Estimates, from a fitted model

Columns: ML-estimated bulk modulus [GPa]; ML-estimated energy of formation [eV/atom]
MgSi2Br10: 10.4 -1.16
In2CaSe4: 36.7 -1.09
Li2Se3: 26.5 -0.80
YCuO3 (space group Pnma): 140 -2.33
lanthanum monoxide (space group Fm-3m): 130 -3.13
Mg0.68Ni0.32: 65 -0.12
Ti2Sc7Cl3O22: 84 -2.56
Pt3HoSb (space group P4mm): 153 -0.93
Co2MnSi0.5Sb0.5: 189 -0.32
CoGdAs (space group Pnma): 97 -0.93
FeC2: 225 0.31
GdTaZrTi: 78 -0.04
ZnAl2BaPF7: 70 -3.26
YH3(CO2)3: 41.0 -1.57
InAl2As3: 72 -0.50
Ir0.469Cr0.201S2: 68 -0.49
PbBiIO: 42.7 -0.87
Cr3S2.4Se1.6: 65 -0.84
K0.47Rb1.53MgC2O6: 48.8 -2.15
RuSb3: 103 -0.23
NiAl3Eu: 75 -0.52
AgCoF4: 49.8 -1.80
Zn3Pd5: 159 -0.51
CaCl0.6Br0.4F: 47.5 -3.44